Machine-learning estimates, not calculations

compound, method, remark, ideal work of separation [J/m2]
orthorhombic Ga (100)/tetragonal TaO2 (100) interface, ML-estimated r2SCAN+rVV10, -, 0.5
cubic LiTl (110)/TiSi2 (111) [Fddd] interface, ML-estimated r2SCAN+rVV10, -, 1.3
Pt (111) deposited on ZnTiO3 (10−14) (ilmenite structure), ML-estimated r2SCAN+rVV10, this method failed a lab check: a work of adhesion's change between two substrates, 1.2
hexagonal Cr2AlC (10-10)/tetragonal GeO2 (110) interface, ML-estimated r2SCAN+rVV10, this method failed a lab check: work of separation, 1.6
cubic TiC (100)/cubic LaRh2 (110) interface, ML-estimated r2SCAN+rVV10, -, 2.7
cubic YIr2 (111)/tetragonal OsAl2 (101) interface, ML-estimated r2SCAN+rVV10, this method failed a lab check: work of separation, 4.1
tetragonal CoPt (101)/cubic Cu3Au (111) interface, ML-estimated r2SCAN+rVV10, -, 3.6
I4/mmm MoSi2(001) on Pm-3m TlBr(100), ML-estimated r2SCAN+rVV10, this method failed a lab check: work of separation, 0.5
Pm-3m LuMg(110) on R-3c LaAlO3(10-14), ML-estimated r2SCAN+rVV10, this method failed a lab check: work of separation, 2.5
trigonal NiTe2 (0001)/cubic Pd3Sn (111) interface, ML-estimated r2SCAN+rVV10, -, 1.5
cubic La (110)/hexagonal TiB2 (10-12) interface, ML-estimated r2SCAN+rVV10, -, 3.3
rhombohedral Sr3P2O8 (0001)/cubic SiC2N4 (111) interface, ML-estimated r2SCAN+rVV10, -, 1.2